ML estimates.

ML-HSE06 predicts that monoclinic KInS2 (C2/c, no. 15) has a high-frequency dielectric constant ε_∞ of 4.1.
ML-r2SCAN+rVV10 predicts that P–La–Hf–O–N glass (27.31 at.% P, 1.8 at.% La, 0.9 at.% Hf, 64.39 at.% O and 5.6 at.% N) (remark: a learned potential made the glass) has a mass density of 2.9 g cm⁻³.
ML-HSE06 predicts that Dy-site Zr in tetragonal DyBi2O4I (P4/mmm, no. 123) (remark: further charges may be stable; 4f levels left out) has a (0/−) level relative to the valence band maximum of 2.6 eV.
ML-r2SCAN+rVV10 gives SiBC:H glass (30 at.% Si, 39 at.% B, 21 at.% C and 10 at.% H, 1.994 g/cc) (remark: a learned potential made the glass) a Young's modulus of elasticity of 126 GPa.
ML-r2SCAN gives cubic Re4Ge3 (I-43d, no. 220) an estimated bandgap of 0.0 eV.
ML-HSE06 gives orthorhombic PtSn3O8 (Amm2, no. 38) a ΔH_f of -1.4 eV/atom.
ML-HSE06 + SOC predicts that a MgSSe (Se fraction 0.8125)/AlGaP (Al fraction 0.875) heterostructure, strained to Al0.6875Ga0.3125P (001) (remark: this method failed a lab check) has a valence-band offset (MgS0.1875Se0.8125 minus Al0.875Ga0.125P) of -0.8 eV.
an ML model of a dielectric-dependent hybrid + SOC gives a La0.5Bi0.5Al0.75In0.25O3/K0.5Na0.5TaO3 heterostructure, strained to LaGaO3 (001) (remark: this method failed a lab check) a conduction-band offset (K0.5Na0.5TaO3 minus La0.5Bi0.5Al0.75In0.25O3) of -0.8 eV.
ML-r2SCAN gives rhombohedral YTa6H11Ir3 (R-3m, no. 166) a shear modulus μ of 72 GPa.
ML-r2SCAN+rVV10 gives cubic barium telluride (100) covered by cubic cesium fluoride (110) (remark: this method failed a lab check) a W_sep of 0.4 J m-2.
ML-r2SCAN with HSE06 band edges gives Hf-site Nb in monoclinic Mg2HfO4 (C2/m, no. 12) (in the growth that favours it most) (remark: further charges may be stable) a defect formation enthalpy with the Fermi energy at midgap of 0.3 eV.
an ML model of a dielectric-dependent hybrid + SOC predicts that an YLuO3/potassium tantalate heterostructure, strained to BiAl0.5Y0.5O3 (001) (remark: this method failed a lab check) has a conduction-band offset (KTaO3 minus YLuO3) of -3.1 eV.
ML-LDA predicts that the (11-2) surface of Pt3Ge5 (Pm) has a workfunction of 4.9 eV.
ML-r2SCAN gives crystalline TaIrC2 in contact with alumina, interfacial oxygen 4.5 nm⁻² (remark: a learned potential made the glass; this method failed a lab check) an effective workfunction Φ_eff of 4.4 eV.
ML-r2SCAN gives orthorhombic U2CdNiO8 (Cmmm, no. 65) a high-frequency dielectric constant ε_∞ of 5.4.
ML-r2SCAN+rVV10 with HSE06 band edges predicts that the orthorhombic barium chloride (001)/cubic barium stannate (100) heterointerface has a valence-band offset (BaCl2 minus BaSnO3) of -0.2 eV.